| Formula | Symmetry | Theory | 66 component of the elastic stiffness tensor in Voigt notation [GPa] |
|---|---|---|---|
| triclinic BaAs2F12 | P1, No. 1 | ML-r2SCAN+rVV10 | 7 |
| tetragonal AuRhTi2Sb2 | I-42d, No. 122 | ML-r²SCAN | 53 |
| monoclinic TlSH | P21/m, No. 11 | ML-r²SCAN | 7 |
| orthorhombic In4Au4Mg3 | Immm, No. 71 | ML-r²SCAN | 25 |
| tetragonal Tm2LaBa | P4/mmm, No. 123 | ML-r²SCAN | 19 |
| tetragonal W5Nb5Ge6 | P42/mnm, No. 136 | ML-r²SCAN | 120 |
| orthorhombic Ir5RuNb2 | Amm2, No. 38 | ML-r²SCAN | 164 |
| tetragonal CoDyTe5 | P4/mmm, No. 123 | ML-r²SCAN | 24 |
| tetragonal AuV2 | I4/mmm, No. 139 | ML-r²SCAN | 68 |
| tetragonal AlNi3Ti4 | P4/mmm, No. 123 | ML-r²SCAN | 56 |
| Mg5Cu5Co2 | C2/m | ML-r²SCAN | 55 |
| Sc2SrS4 | Cmcm | ML-r²SCAN | 47 |
| LaP5 | P21/m | ML-r²SCAN | 31 |
| Y2MgNi4Ga3 | P-4m2 | ML-r²SCAN | 39 |
| monoclinic Os3Ce2Li | C2/m, No. 12 | ML-r²SCAN | 32 |
| tetragonal Sn4Ti2Sc2PuTe3 | P4mm, No. 99 | ML-r²SCAN | 65 |
| Hf2VPd9 | P4/mmm | ML-r²SCAN | 116 |
| Sc4PdSn5 | P4/mmm | ML-r²SCAN | 42 |
| orthorhombic CeMg3Si8Rh8 | Ibam, No. 72 | ML-r²SCAN | 79 |
| C4H7ClN2Na2Se4S | Imma | ML-r2SCAN+rVV10 | 7 |
| orthorhombic ZnTl2Ce6LaGe2 | Cmcm, No. 63 | ML-r²SCAN | 29 |
| TaV4Ti4 | P21/m | ML-r²SCAN | 51 |
| orthorhombic AlZn2CaGe | Imm2, No. 44 | ML-r²SCAN | 44 |
| Mg3Pt2Au3 | Pmmm | ML-r²SCAN | 66 |
| InZr4Zn5 | P4/mmm | ML-r²SCAN | 71 |
| tetragonal MnNb8 | I4/mmm, No. 139 | ML-r²SCAN | 25 |
| SbCa2F9 | C2 | ML-r2SCAN+U | 18 |
| Ca3VAg4Bi6O21 | P21/c | ML-r²SCAN | 46 |
| monoclinic Bi6CoPd | C2/m, No. 12 | ML-r²SCAN | 25 |
| monoclinic Ga5Pt2Y4 | P2/m, No. 10 | ML-r²SCAN | 42 |
| tetragonal AlGa6Y | P4/mmm, No. 123 | ML-r²SCAN | 25 |
| orthorhombic CoSmGe | Pnma, No. 62 | ML-r²SCAN | 64 |